Predictions of a model fitted to DFT for real and hypothetical materials (not simulated directly):

monoclinic FeZrBr₇ (Pc, no. 7) by ML-hybrid DFT (HSE06) → electronic contribution to the dielectric constant 3.79
Ca2CoTaO6 (P21/m) by ML-r²SCAN+U and HSE06 → electronic contribution to the dielectric constant 4.99
CrMoSeO6 (Ccce) by ML-hybrid DFT (HSE06) → electronic contribution to the dielectric constant 5.40
tetragonal Y₂O₂(SeO₄) (I4₁/acd, no. 142) by ML-hybrid DFT (HSE06) → electronic contribution to the dielectric constant 3.50
triclinic Cd₂Bi₂O₅ (P1̄, no. 2) by ML-DFT (r2SCAN) → electronic contribution to the dielectric constant 5.20
orthorhombic NaTa₃In₃Sb₅O₂₀ (Pnn2, no. 34) by ML-hybrid DFT (HSE06) → electronic contribution to the dielectric constant 4.66
NaKI2 (P4/mmm) by ML-DFT (r2SCAN) → high-frequency dielectric constant ε∞ (r2SCAN) 3.04
Li2Sr2Ca2Ge2S4Se3 (Cm) by ML-DFT (r2SCAN) → electronic contribution to the dielectric constant 6.38
rhombohedral AlF₃ (R3̄c, no. 167) by ML-DFT (r2SCAN) → electronic contribution to the dielectric constant 1.94
hexagonal Ho₃GaO₆ (P6̄m2, no. 187) by ML-HSE06, on the structure from r²SCAN → electronic contribution to the relative permittivity at the HSE06 level 3.65
Cd2Si2AsN3 (C2) by ML-DFT (r2SCAN) → electronic contribution to the dielectric constant 6.79
tetragonal ScHfTaO₆ (P4₂nm, no. 102) by ML-hybrid DFT (HSE06) → electronic contribution to the dielectric constant 4.31
Th2N2Se (P-3m1) by ML-hybrid DFT (HSE06) → electronic contribution to the dielectric constant 7.17
monoclinic AgSc(CO₃)₂ (C2/c, no. 15) by ML-hybrid DFT (HSE06) → electronic contribution to the dielectric constant 3.14
cubic Zn₂Th₃O₈ (P4₃32, no. 212) by ML-r²SCAN0 → electronic contribution to the dielectric constant 3.70
trigonal AlGeTe (P3̄m1, no. 164) by ML-hybrid DFT (HSE06) → electronic contribution to the dielectric constant 8.8
orthorhombic KIn(BH₄)₄ (Fddd, no. 70) by ML-hybrid DFT (HSE06) → electronic contribution to the dielectric constant 2.32
mullite-type LaMn₂O₅ by ML-r²SCAN+U and HSE06 → electronic contribution to the dielectric constant 5.22
rhombohedral LiTbSe₂ (R3̄m, no. 166) by ML-hybrid DFT (HSE06) → electronic contribution to the dielectric constant 5.96
monoclinic Li₆SbAsSe₈ (C2/c, no. 15) by ML-hybrid DFT (HSE06) → electronic contribution to the dielectric constant 6.27
monoclinic LiYTe₂ (P2/m, no. 10) by ML-r²SCAN and r²SCAN+rVV10 → electronic contribution to the dielectric constant 7.07
monoclinic ordered ZnGa₀.₅Al₀.₅SbTe (Pm, no. 6) by ML-DFT (r2SCAN) → high-frequency dielectric constant ε∞ (r2SCAN) 9.9
hexagonal InScO₃ (P6₃/mmc, no. 194) by ML-HSEsol → electronic contribution to the dielectric constant 3.94
orthorhombic CsHoZnSe₃ (Cmcm, no. 63) by ML-r²SCAN and r²SCAN+rVV10 → electronic contribution to the dielectric constant 5.06